crystal	space group	theory	C_abs/V of a small sphere in water (700–1350 nm) [μm²/μm³]
Ca4NRhSe2	#10	ML-r²SCAN	5.64